Learned estimates of DFT results (not first-principles results).

Formula & Space group & Case & Method & Result \\
\hline
Sc3InSe6 & Pna21 & (210) surface & ML-RPBE & nitrogen adsorption energy calculated with the RPBE functional 1.09 eV \\
tetragonal SrRu₂Pb₂ & P4/nmm & (100) facet & ML-RPBE & chlorine adsorption energy calculated with the RPBE functional -1.61 eV \\